Estimated by a model fitted to DFT

orthorhombic LaRh(010)/trigonal ZrSe2(0001) by ML-estimated r2SCAN+rVV10 (remark: this method failed a lab check: work of separation) → work of separation 1.2 J/m²
I4/mmm MoSi2(101) on Pmn21 Te2SO7(010) by ML-estimated r2SCAN+rVV10 (remark: this method failed a lab check: work of separation) → work of separation 0.9 J/m²
hexagonal SrAg5(11-21)/rhombohedral IrF3(01-12) by ML-estimated r2SCAN+rVV10 (remark: this method failed a lab check: work of separation) → work of separation 2.3 J/m²
tetragonal CrO2(100)/orthorhombic Mo2C(101) by ML-estimated r2SCAN+rVV10 → work of separation 3 J/m²
A15 W(100)/orthorhombic CrB(010) by ML-estimated r2SCAN+rVV10 → work of separation 5.9 J/m²
hexagonal Ta3AlC2(0001)/tetragonal CuInS2(101) by ML-estimated r2SCAN+rVV10 (remark: this method failed a lab check: work of separation) → work of separation 2.7 J/m²
tetragonal Mo5Ge3(101)/hexagonal Ho(0001) by ML-estimated r2SCAN+rVV10 → work of separation 3.5 J/m²
Fd-3m Co3O4(100) on Pnma CaSnO3(100) by ML-estimated r2SCAN+rVV10 → work of separation 2.1 J/m²